* SrMnCu<sub>5</sub>Ge<sub>3</sub> in P3m1, No. 156, (11-20) surface: an ML model of the study of adsorption in HSE06 (starting from r2SCAN's structures) adsorption energy of CO by HSE06 -1.1 eV
* La2Sc3TiGe2 in P6322, (20-21) surface: ML-r2SCAN adsorption energy of H by r2SCAN -1.3 eV
* AgAs2 in P21/c, (100) surface: ML-RPBE adsorption energy of CO by RPBE -0.1 eV
* V40CuIr32Pd7 in P4/nmm, (001) surface: ML-RPBE adsorption energy of O by RPBE 0.9 eV
* BaSb2O6 in P-31m, (10-11) surface: ML-RPBE adsorption energy of H by RPBE -0.3 eV
* Al<sub>16</sub>In<sub>7</sub>CoNi<sub>2</sub>Pt<sub>14</sub> in R3m, No. 160, (01-12) surface: ML-RPBE adsorption energy of N by RPBE 0.3 eV
* VCoSn in Pnma, No. 62, (101) surface: ML-RPBE adsorption energy of OH by RPBE -0.9 eV
* ReNb3C4 in R-3m, (01-18) surface: ML-BEEF-vdW, on RPBE's structures adsorption energy of COOH by BEEF-vdW -0.9 eV
* Pt<sub>6</sub>InAs in P4/mmm, No. 123, (100) surface: ML-RPBE adsorption energy of OH by RPBE 0.5 eV
* Sc<sub>2</sub>Pd<sub>3</sub> in I4/mmm, No. 139, (114) surface: ML-RPBE adsorption energy of S by RPBE -2.3 eV
* In<sub>8</sub>Ga<sub>2</sub>Co<sub>3</sub>Pt in P4/nbm, No. 125, (212) surface: ML-RPBE adsorption energy of H by RPBE -0.2 eV
* AlV4Co7Pt10 in Pmc21, (012) surface: ML-RPBE adsorption energy of H by RPBE -0.5 eV
* Nb2Ni2GeSi in Pmc21, (100) surface: ML-r2SCAN adsorption energy of H by r2SCAN -0.9 eV
* ZnHf<sub>2</sub>Se<sub>4</sub> in Amm2, No. 38, (111) surface: an ML model of the study of adsorption in HSE06 (starting from r2SCAN+rVV10's structures) adsorption energy of CO by HSE06 -1.2 eV
* Ir<sub>7</sub>Pt in Fm-3m, No. 225, (111) surface: an ML model of the study of adsorption in HSE06 (starting from r2SCAN's structures) adsorption energy of OH by HSE06 0.4 eV
* LaYAl in R3, No. 146, (4-3-11) surface: ML-RPBE adsorption energy of N by RPBE -2.3 eV